Calculated results with some random noise added

Task: estimate the approximate HSE06 result for one N atom in place of a host O atom with one Si atom in place of a host Hf atom as its nearest neighbour in polar orthorhombic HfO2 (remark: N_O–Si_Hf(+4) has rearranged away from the named sites).
Answer: ε(+4/+3) above the valence band maximum 2.25 eV